Na6MnFe7BrCl25 (space group Pbam, no. 55); ML-r2SCAN+U+rVV10; electron band mass: 22.0 m_e
NaBaB5O9 (space group P2_1/c, no. 14); ML-DFT-r2SCAN; electron band mass: 0.62 m_e
Fr2K2Tl6CdPbCl14 (space group P-1, no. 2); ML-r2SCAN+rVV10; electron band mass: 0.84 m_e
Ni4Mg2V6O21 (space group P1, no. 1); ML-DFT-r2SCAN; electron band mass: 13.5 m_e
Li4TaIn2ReO10 (space group P-1, no. 2); ML-DFT-r2SCAN; electron band mass: 3.1 m_e
Ba2SrCaS4 (space group P-3, no. 147); ML-DFT-r2SCAN; electron band mass: 0.51 m_e
C10F5BrO3 (space group P-1, no. 2); ML-r2SCAN+rVV10; electron band mass: 4.5 m_e
CsDy(SeO4)2·F2O (space group P3121); ML-DFT-r2SCAN; electron band mass: 0.96 m_e
RbAl2TeSe2Br (space group Cm, no. 8); ML-r2SCAN+rVV10; electron band mass: 0.39 m_e
AgNbF5 (space group Imma, no. 74); ML-DFT-r2SCAN; electron band mass: 6.5 m_e
GeSi3H2Br2 (space group Pm, no. 6); ML-r2SCAN+rVV10; electron band mass: 0.38 m_e
C34H20 (space group C2, no. 5); ML-r2SCAN, without spin-orbit coupling, over all directions; electron band mass: 4.7 m_e
NaBeB3O6 (space group C222_1, no. 20); ML-DFT-r2SCAN; electron band mass: 0.63 m_e
PbCrF5 (space group P2_12_12_1, no. 19); ML-r2SCAN+U; electron band mass: 3.8 m_e
Tl6O2Se (space group R-3, no. 148); ML-HSE06 with spin-orbit coupling where it matters; electron band mass: 0.31 m_e
K2Sn4O9 (space group P-1, no. 2); ML-DFT-r2SCAN; electron band mass: 0.36 m_e